## BaBIO6 in P-31c
ML-DFT-r2SCAN results
estimated least direct gap with spin-orbit coupling: 3.6 eV